A fitted model's guesses for real and hypothetical materials (not first-principles results):

With ML-r²SCAN+rVV10 with HSE06 band edges, we obtain for the CuZn(110)/ML BiOBr junction (remark: this method failed a lab check) a Schottky barrier height for electrons of -0.25 eV.
With ML-r²SCAN with HSE06 band edges, we obtain for a Sc-on-Mo antisite (ScMo) in MoO$_6$Sc$_2$ (space group P4$_2$/mnm, #136) (remark: further charges may be stable) a (0/-) level relative to the valence band maximum of 0.70 eV.
Calculations on the (001) surface of Mo$_2$NTa (space group P4/nmm, #129) with ML-r²SCAN yield a work function φ of 2.78 eV.
Calculations on the (10$\bar{1}$0) surface of ordered K$_{1.5}$Na$_{0.5}$CuH$_3$ (space group P$\bar{3}$m1, #164) with ML-r²SCAN yield a specific surface energy of 0.25 J/m².